Calculated results with some random noise added

quartz-type GeO2, O-site F with an adjacent O vacancy [+3] by approximate HSE06 (remark: The guest and the vacancy have formal charges of one sign, so they may repel, and be kept together only by the definition; In r2SCAN a form with the empty site further from the guest, or the host further rearranged, lies up to 0.2 eV below the lowest compact form) → migration barrier (along [0 0 1]) 2.31 eV